Machine-learning estimates, not calculations

PbF₂(110) (Fm3̄m) grown on NaHF₂(011̄2) (R3̄m); estimated r2SCAN+rVV10; interfacial work of separation 0.38 J/m^2
Pm-3m Ti3AlC(100) on P4/nmm LaOCl(001); estimated r2SCAN+rVV10 (remark: this method failed a lab check: work of separation); interfacial work of separation 1.03 J/m^2
Fm-3m LuS(100) on P4/mmm FePd(001); estimated r2SCAN+rVV10; interfacial work of separation 2.65 J/m^2
ZrSi₂(021) (Cmcm) grown on VIr₃(110) (Pm3̄m); estimated r2SCAN+rVV10; interfacial work of separation 4.69 J/m^2
AuSn₄(010) (Ccce) grown on SrZrO₃(100) (Pm3̄m); estimated r2SCAN+rVV10 (remark: this method failed a lab check: work of separation); interfacial work of separation 0.77 J/m^2
Sr₂Sn(001) (Pnma) grown on Sr₂PdO₃(001) (Immm); estimated r2SCAN+rVV10; interfacial work of separation 0.87 J/m^2
Cr₃C₂(001) (Pnma) grown on ZrB₂(0001) (P6/mmm); estimated r2SCAN+rVV10; interfacial work of separation 5.5 J/m^2
MoGe₂(001) (Pnma) grown on Sc₂Si₂O₇(010) (C2/m); estimated r2SCAN+rVV10 (remark: this method failed a lab check: work of separation); interfacial work of separation 1.32 J/m^2
ThTe(110) (Pm3̄m) grown on BaSrTi₂O₆(110) (I4mm) [perovskite (100)]; estimated r2SCAN+rVV10 (remark: this method failed a lab check: work of separation); interfacial work of separation 1.84 J/m^2
Ir(001) bonded to rock salt-structured TaN(110); estimated r2SCAN+rVV10 (remark: this method has passed no lab check, and failed one on pairs that react); interfacial work of separation 4.78 J/m^2
CoSn(101̄0) (P6/mmm) grown on HoTe(100) (Fm3̄m); estimated r2SCAN+rVV10; interfacial work of separation 1.81 J/m^2
VB(010) (Cmcm) grown on Ti₃InN(111) (Pm3̄m); estimated r2SCAN+rVV10; interfacial work of separation 4.37 J/m^2
Ag(001) bonded to NbN(110); estimated r2SCAN+rVV10 (remark: this method has passed no lab check, and failed one on pairs that react); interfacial work of separation 2.2 J/m^2
ZrN(100) (Fm3̄m) grown on K₂PtS₂(001) (Immm); estimated r2SCAN+rVV10 (remark: this method failed a lab check: work of separation); interfacial work of separation 0.55 J/m^2
Pm-3m YbHg(111) on Fm-3m SrCl2(111); estimated r2SCAN+rVV10 (remark: this method failed a lab check: work of separation); interfacial work of separation 0.42 J/m^2
Cu₃Ge(001) (Pmmn) grown on Sr₂Si(001) (Pnma); estimated r2SCAN+rVV10 (remark: this method failed a lab check: work of separation); interfacial work of separation 1.85 J/m^2
Rh₂S₃(001) (Pbcn) grown on CuGaO₂(011̄2) (R3̄m); estimated r2SCAN+rVV10; interfacial work of separation 0.89 J/m^2
Ir(110) (Fm3̄m) grown on PtGe₂(010) (Pnnm); estimated r2SCAN+rVV10; interfacial work of separation 3.63 J/m^2
RbAlF₄(001) (P4/mbm) grown on BN(100) (F4̄3m); estimated r2SCAN+rVV10; interfacial work of separation 0.4 J/m^2
R-3m B6O(01-12) on F-43m ZnS(100); estimated r2SCAN+rVV10; interfacial work of separation 2.49 J/m^2
Pmmn CuTe(001) on P63/mmc TaS2(0001); estimated r2SCAN+rVV10; interfacial work of separation 0.34 J/m^2
CoAl(110) on Sc2O3(110) (bixbyite structure); estimated r2SCAN+rVV10 (remark: this method failed a lab check: a work of adhesion's change between two substrates); interfacial work of separation 1.16 J/m^2
Co₂MnGe(110) (Fm3̄m) grown on YSi₂(001) (I4₁/amd); estimated r2SCAN+rVV10; interfacial work of separation 3.46 J/m^2
YZn(100) (Pm3̄m) grown on TeO₃(011̄2) (R3̄c); estimated r2SCAN+rVV10 (remark: this method failed a lab check: work of separation); interfacial work of separation 9.28 J/m^2